Neural-network predictions for real and hypothetical materials (not first-principles results).

- AuRh₂S₄Ta in Pma2, orthorhombic: ML-r2SCAN+rVV10 compression modulus 75 GPa
- CaF₅V in Cm, monoclinic: ML-r2SCAN+U average electron effective mass 24.2 m0
- AtF₅Na₆ in C2/m, monoclinic: ML-r2SCAN+rVV10 average electron effective mass 0.42 m0
- Zn2SiO4 in I-42d, Al on Si's site: ML-HSE06 (remark: further charges may be stable) (0/−) thermodynamic transition level above the valence band edge 1.05 eV
- LaTa3O9 in P21/m: ML-r2SCAN isotopically pure average lattice thermal conductivity at 300 K (r2SCAN, BTE) 3.04 W m⁻¹ K⁻¹
- CdAl2Te4 in R-3m: ML-r2SCAN+rVV10 direction-averaged coefficient of linear thermal expansion (CLTE) at 300 K 10.2 10⁻⁶/K
- Ag₈Ca₃I₁₆Sr(201) surface in Cmmm, orthorhombic: ML-r2SCAN+rVV10 ionization potential 5.81 eV
- smirnite (Bi₂O₅Te), Pb dopant on a Bi site, optimal growth conditions for forming the defect: ML-r2SCAN+rVV10 with HSE06 band edges (remark: further charges may be stable) formation energy with the Fermi level at midgap 0.34 eV